Surrogate-model predictions

LaCd (110)/DyH$_2$ (111) interface by surrogate r²SCAN+rVV10 → work of interfacial separation 1.38 J/m²
Fm-3m Cu(111) on Pnma HfSi(001) by surrogate r²SCAN+rVV10 → work of interfacial separation 2.86 J/m²
ScRh$_3$ (100)/YCo$_5$ (10-10) interface by surrogate r²SCAN+rVV10 → work of interfacial separation 4.16 J/m²
Rh (110)/Hf$_2$Si (211) interface by surrogate r²SCAN+rVV10 → work of interfacial separation 5.41 J/m²
Fd-3m YPt2(111) on R-3c RhF3(01-12) by surrogate r²SCAN+rVV10 (remark: this method failed a lab check: work of separation) → work of interfacial separation 3.97 J/m²
Ti$_2$InN (0001)/TlInSe$_2$ (100) interface by surrogate r²SCAN+rVV10 (remark: this method failed a lab check: work of separation) → work of interfacial separation 2.31 J/m²
Ni$_3$P (110)/TiRe (110) interface by surrogate r²SCAN+rVV10 → work of interfacial separation 4.32 J/m²
CoGe (001)/Mg (0001) interface by surrogate r²SCAN+rVV10 → work of interfacial separation 2.28 J/m²
PbSe (110)/TmNiSb (110) interface by surrogate r²SCAN+rVV10 → work of interfacial separation 1.9 J/m²
AuZn (110)/YTaO$_4$ (001) interface by surrogate r²SCAN+rVV10 (remark: this method failed a lab check: work of separation) → work of interfacial separation 0.84 J/m²
P4/mbm Ta3B2(100) on Fd-3m C(111) by surrogate r²SCAN+rVV10 (remark: this method failed a lab check: work of separation) → work of interfacial separation 5.43 J/m²
NiO (100)/Ge (100) interface by surrogate r²SCAN+rVV10 → work of interfacial separation 0.83 J/m²
CuPd (110)/NbO (110) by surrogate r²SCAN+rVV10 (remark: this method has passed no lab check, and failed one on pairs that react) → work of separation (WoS) 3.09 J/m²
Li$_2$S (110)/Sb$_2$S$_3$ (100) interface by surrogate r²SCAN+rVV10 → work of interfacial separation 0.38 J/m²
LaNi$_2$ (100)/ferroelectric orthorhombic ZrO$_2$ (100) interface by surrogate r²SCAN+rVV10 (remark: this method failed a lab check: work of separation) → work of interfacial separation 1.98 J/m²
P63/mmc Er(10-10) on R-3m Ba2NF(01-12) by surrogate r²SCAN+rVV10 (remark: this method failed a lab check: work of separation) → work of interfacial separation 1.08 J/m²